{"compound": "CuAg2Zn3", "space_group": "Cmmm", "method": "ML-DFT-r2SCAN", "interband contribution to ε2 at 3 eV": 11.5}
{"compound": "tetragonal Ba3Au2In", "space_group": "P4/mmm", "method": "ML-DFT-r2SCAN", "interband contribution to ε2 at 3 eV": 5.17}